Neural-network predictions for materials that may not exist

We ran ML-HSE06 on LiSnAsSe<sub>3</sub> (P2<sub>1</sub>) and found that its predicted band gap is 1.23 eV.
We ran ML-r2SCAN+U+rVV10 on Cs<sub>2</sub>TlGeCl<sub>6</sub> (P4<sub>1</sub>) and found that its CBM effective mass is 0.80 m0.